Machine-learning estimates, not calculations

ML-predicted HSE06 gives the Sb_Si-Cr_i pair in diamond cubic Si (Fd-3m) a binding energy for E_F pinned at the conduction band's bottom of 0.08 eV.

ML-estimated HSE06 predicts that the As_Ga-Zn_Ga pair in zinc-blende GaP (F-43m) has a binding energy with the Fermi level at mid-gap of 0.45 eV.